Estimates for ideal, clean interfaces

- film of KMgF$_3$ (110) (Pm$\bar{3}$m) on NaN$_3$ (11$\bar{2}$0) (R$\bar{3}$m): ML-estimated r2SCAN+rVV10 W$_{sep}$ 0.67 J/m^2
- film of KNbO$_3$ (100) (Amm2) on K$_2$Te (110) (Fm$\bar{3}$m): ML-estimated r2SCAN+rVV10 W$_{sep}$ 0.23 J/m^2
- film of Co (110) (Fm$\bar{3}$m) on TaN (10$\bar{1}$1) (P$\bar{6}$2m): ML-estimated r2SCAN+rVV10 W$_{sep}$ 3.33 J/m^2
- I41/amd YSi2(001) on P4/mmm MnPt(101): ML-estimated r2SCAN+rVV10 W$_{sep}$ 2.96 J/m^2
- film of W (100) (Im$\bar{3}$m) on MoB (001) (I4$_1$/amd): ML-estimated r2SCAN+rVV10 W$_{sep}$ 6.31 J/m^2
- film of V$_6$Si$_5$ (010) (Ibam) on W$_5$Si$_3$ (100) (I4/mcm): ML-estimated r2SCAN+rVV10 W$_{sep}$ 3.06 J/m^2
- film of Nb$_5$B$_6$ (010) (Cmmm) on NbGa$_3$ (112) (I4/mmm): ML-estimated r2SCAN+rVV10 W$_{sep}$ 3.9 J/m^2
- film of Rh$_2$S$_3$ (100) (Pbcn) on AgGaSe$_2$ (101) (I$\bar{4}$2d): ML-estimated r2SCAN+rVV10 W$_{sep}$ 0.63 J/m^2
- film of NbGe$_2$ (10$\bar{1}$0) (P6$_2$22) on MgCu$_2$ (110) (Fd$\bar{3}$m): ML-estimated r2SCAN+rVV10 W$_{sep}$ 3.14 J/m^2
- film of OsAs$_2$ (010) (Pnnm) on WS$_2$ (0001) (P6$_3$/mmc): ML-estimated r2SCAN+rVV10 W$_{sep}$ 0.45 J/m^2
- film of Pt$_6$Si$_5$ (001) (P2$_1$/m) on Cu$_3$AsS$_4$ (010) (Pmn2$_1$): ML-estimated r2SCAN+rVV10 (remark: this method failed a lab check: work of separation) W$_{sep}$ 1.66 J/m^2
- film of RbSmSe$_2$ (0001) (R$\bar{3}$m) on CuInTe$_2$ (110) (I$\bar{4}$2d): ML-estimated r2SCAN+rVV10 W$_{sep}$ 0.28 J/m^2